| formula | symmetry | system | method | remark | result |
|---|---|---|---|---|---|
| orthorhombic CdV₂O₆ (cadmium metavanadate) | Pbcn | vanadium-on-cadmium antisite defect | ML-DD-RSH-CAM | further charges may be stable | (0/-) defect level above the top of the valence band 3.07 eV |
| GaAs₁₋ₓSbₓ (x = 0.875)/In₀.₅₆₂₅Ga₀.₄₃₇₅As₀.₈₁₂₅Sb₀.₁₈₇₅ heterostructure (substrate: In₀.₅₄Al₀.₄₆As(001)) | - | - | ML-HSE06 with spin–orbit coupling | this method failed a lab check | electron barrier from GaAs₀.₁₂₅Sb₀.₈₇₅ into In₀.₅₆₂₅Ga₀.₄₃₇₅As₀.₈₁₂₅Sb₀.₁₈₇₅ -0.74 eV |
| Zn₀.₇₅Cd₀.₂₅Se₀.₆₈₇₅Te₀.₃₁₂₅/AlAs heterostructure (substrate: InP(001)) | - | - | ML-HSE06 with spin–orbit coupling | this method failed a lab check | electron barrier from Zn₀.₇₅Cd₀.₂₅Se₀.₆₈₇₅Te₀.₃₁₂₅ into AlAs 0.22 eV |
| monoclinic Ca₂GaIr₃Ni₆Rh | Cm | - | ML-r²SCAN | - | elastic shear modulus 65 GPa |
| LaZn₄ on top of H-terminated diamond(111) | - | - | ML-r²SCAN | - | interfacial energy per unit area (γ_int) -0.11 J/m^2 |
| Nb(110) on top of Ga₂O₃(100) (β-gallia structure) | - | - | ML-r2SCAN+rVV10 | this method failed a lab check | work of separation W_sep 1.86 J/m^2 |
| tetragonal CaFSr | P4/nmm | - | ML-r²SCAN | - | plasma frequency 2.69 eV |
| K2LiTaS4 | Fddd | - | ML-r2SCAN and r2SCAN+rVV10 | - | ε_s 7.0 |
| orthorhombic AgLi₂NbS₄ | Fddd | Ag_{Nb} center | ML-HSE06 | further charges may be stable | (0/-) defect level above the top of the valence band 1.13 eV |
| monoclinic InIrO₆Sr₂(001) | C2/m | from the bulk band edges | ML-r²SCAN | - | ionization energy 4.00 eV |
| hexagonal GeNi₄Y(101̄0) | P6̄m2 | - | ML-RPBE | - | E_ads of OH (RPBE) -1.57 eV |
| Tb2Ni6PdAl9 | P6/mmm | - | ML-PBEsol | - | room-temperature resistivity 15.3 μΩ cm |